Rough figures, taken from calculations and perturbed at random.

At the approximate HSE06 level, the shift of the VBO and CBO (In0.25Ga0.75As − GaAs) for Fe substituting for Ga or In at the In0.25Ga0.75As/GaAs(001) interface (1.56×10¹⁴ per cm²) is about 0.02 eV.
For V_Rh-mediated Re_Rh diffusion in fcc rhodium (Fm-3m), approximate r²SCAN gives the diffusion activation energy as 5.2 eV.
Going by approximate r²SCAN, the (0/2-) CTL above the VBM for a magnesium dopant on a hafnium site adjacent to a zirconium dopant on a hafnium site (MgHf–ZrHf) in monoclinic hafnium oxide (P2_1/c) should be 0.74 eV.
Approximate r²SCAN predicts the unrelaxed W_ad for a crystalline AlRu/a-Al2O3 gate stack (remark: a learned potential made the glass) to be 1.9 J m-2.
When a nitrogen monovacancy adjacent to a hydrogen interstitial (V_N–H_i) in disilicon dinitride oxide (Cmc2_1) (remark: v_N–H_i(0) can rearrange into a lower defect; v_N–H_i can rearrange into a lower defect; v_N(0) can rearrange into a lower defect; v_N can rearrange into a lower defect) is treated with approximate HSE06, the binding energy E_b (energy cost of separating the pair) for neutral pair from neutral constituents is about 3.8 eV.
For C on O's site next to Sn on Hf's site in monoclinic HfO2 (P21/c) (remark: some electrons of C_O–Sn_Hf(-4) may be the host's own), we find the approximate r²SCAN (2-/4-) CTL above the VBM to be about 5.1 eV.
Question: For V_Au-mediated W_Au diffusion in fcc gold (Fm-3m), what is the vacancy–solute binding energy (positive values indicate attraction) in approximate r²SCAN? Answer: 0.1 eV.
This section concerns the Sn dopant occupying Si site 3 in plane 1 of an amorphous Ti0.50Si0.50 contact to Si (3 Ti and 3 Si nearest neighbors, sample 23), whose segregation energy E_seg from the bulk in approximate r2SCAN (VASP, relaxed) is -0.41 eV.
System: a Σ11(113) grain boundary in Cu with a vacancy at the tight site in a 2-fold supercell; functional: approximate HSE06 (Ansatz, on a learned potential's structure, mesh ang: 24); mean segregation energy ΔE_seg per point defect: -0.24 eV.
Our approximate HSE06 estimate of the acceptor ionization energy (0/1-) for a beryllium dopant on a gallium site adjacent to a gallium monovacancy (BeGa–VGa) in wurtzite gallium nitride (remark: Be_Ga–v_Ga(0) can rearrange into a lower defect; Be_Ga–v_Ga can rearrange into a lower defect) is about 0.27 eV.
Next is 1L-PtSeTe/1L-MoSeTe (remark: this method failed a lab check: barrier for holes), where approximate r2SCAN+rVV10 with HSE06 band edges puts the band offset VBM(MoSeTe) − VBM(PtSeTe) at about -0.61 eV.
The approximate HSE06 data give the binding energy E_b (energy cost of separating the pair) for neutral pair from neutral constituents for Al on Si's site next to Sn on Si's site in diamond cubic Si (Fd-3m) (remark: Al_Si–Sn_Si(0) may not be converged) as about -0.13 eV.
The n-type SBH obtained with approximate r2SCAN with HSE06 band edges for ScCu2Ga deposited on CdS(000-1) (remark: this method failed its lab check) is -0.1 eV.
